Estimates, from a fitted model

Actually the ML-estimated longitudinal wave velocity of BaEuCd2 is 2.7 km/s.
Recall that the ML-estimated longitudinal wave velocity of NbAgP$_{2}$S$_{6}$ is 3.8 km/s.